Calculated results with some random noise added

Al2O3 (C2/m), La_Al–V_Al complex with charge -3, θ-phase by approximate r2SCAN (remark: The r2SCAN search in the smaller supercell gave a path whose top lies 0.3 eV above this path's highest saddle in that same cell) → hopping barrier for long-range diffusion (along [0 1 0]) 3.19 eV
hafnon, HfSiO4, substitutional Ti on the Hf sublattice by approximate HSE06 → transition level above valence band (-1/-2) 6.17 eV
diamond cubic Si (Fd-3m), Sn-on-Si substitution in the first coordination shell of interstitial C by approximate HSE06 → binding energy associated with Sn_Si(0) + C_i(0) → Sn_Si–C_i(0) 0.79 eV
4H-SiC (P63mc), interstitial O atom paired with interstitial F at nearest-neighbour distance by approximate HSE06 → binding energy of the pair in charge state -1 0.67 eV